amorphous Hf59C37Si4 oxide was studied in ML-r²SCAN+rVV10 (remark: a learned potential made the glass), where its density equals 6.9 g/cm3.
Within ML-HSE06+SOC, the In0.75Al0.25As0.9375Sb0.0625–indium phosphide heterointerface grown on InP(110) (remark: this method failed a lab check) is found to have a ΔE_c (InP relative to In0.75Al0.25As0.9375Sb0.0625) of 0.1 eV.
MnSbF5 (space group Cc) was studied in ML-r²SCAN, where its CBM effective mass equals 1.3 m0.
amorphous tin zinc indium zirconium oxide (Zn/(Sn+Zn+In+Zr) = 0.3, In/(Sn+Zn+In+Zr) = 0.27, Zr/(Sn+Zn+In+Zr) = 0.06) was studied in ML-r²SCAN (remark: a learned potential made the glass), where its low-frequency dielectric constant equals 16.
Within an ML model of the study of a defect (r²SCAN+rVV10, against HSE06's band edges), O at the S position in Nd3NS3 (space group Pnma) (remark: further charges may be stable) is found to have a ΔH_f of the defect at E_F = E_VBM + E_g/2 in its most favorable growth limit of 0.9 eV.
Within ML-r²SCAN, In6AuCa (space group P4/mmm) is found to have a resistivity ρ at 300 K of 22 uOhm cm.
Ca4HgTe5 (space group R3m) was studied in ML-r²SCAN+rVV10, where its valence-band hole effective mass equals 1.1 m0.
Within ML-r²SCAN+rVV10 with HSE06 band edges, monolayer PbI2 on Cu3Au(111) (remark: this method failed a lab check) is found to have an n-type SBH of 0.0 eV.